{"compound": "Cu5Pt4O9", "space_group": "I-42m", "system": "(001) surface", "method": "ML-r2SCAN+U", "valence band maximum below the vacuum level [eV]": 5.69}
{"compound": "CsTlZnB2O5", "space_group": "No. 1", "system": "(1 1 1) surface", "method": "ML-DFT-r2SCAN", "valence band maximum below the vacuum level [eV]": 5.00}
{"compound": "Mg2TeAs6S10", "space_group": "Pna21", "system": "(100) surface", "method": "ML-r2SCAN+rVV10", "valence band maximum below the vacuum level [eV]": 5.58}
{"compound": "CuNiCoFeO4", "space_group": "No. 6", "system": "(1 1 -1) surface", "method": "ML-DFT-r2SCAN", "valence band maximum below the vacuum level [eV]": 4.50}
{"compound": "SiB6As", "space_group": "No. 2", "system": "(0 0 1) surface", "method": "ML-r2SCAN+rVV10", "valence band maximum below the vacuum level [eV]": 5.50}
{"compound": "NaCu2PSe4", "space_group": "I-42m", "system": "(102) surface", "method": "ML-r2SCAN+rVV10", "valence band maximum below the vacuum level [eV]": 5.02}
{"compound": "Mg2BeO3", "space_group": "No. 189", "system": "(11-21) surface", "method": "ML-DFT-r2SCAN", "valence band maximum below the vacuum level [eV]": 5.17}
{"compound": "C2H5KN3O4PS", "space_group": "No. 2", "system": "(0 1 0) surface", "method": "ML-DFT-r2SCAN", "valence band maximum below the vacuum level [eV]": 5.71}